Machine-learning estimates, not calculations

formula & case & theory & remark & +2/+1 thermodynamic level (from VBM) [eV] \\
\hline
Hf0.5Zr0.5O2 in hafnia's polar orthorhombic form, with Hf and Zr in alternate (001) planes & nearest-neighbour configuration of a single Mn interstitial and an extra Na atom between lattice sites & ML-predicted HSE06 & shallow levels aren't counted & 3.46 \\